Within ML-r2SCAN, a-(HfO₂)₀.₉₀₅(Al₂O₃)₀.₀₅₃(ZrO₂)₀.₀₄₂ (remark: a learned potential made the glass) is found to have a zero-frequency dielectric constant of 18.5.